Surrogate-model predictions

Within surrogate r2SCAN, Pd migration by the interstitial mechanism in HfO2 [P21/c] (monoclinic, charge +4) is found to have a hopping barrier for long-range diffusion of 3.59 eV. Within ML-predicted HSE06, B occupying one Si site immediately neighbouring Ru on the C sublattice in 4H-SiC is found to have a pair binding energy (B_Si(-1) + Ru_C(+3) → B_Si–Ru_C(+2)) of 2.93 eV.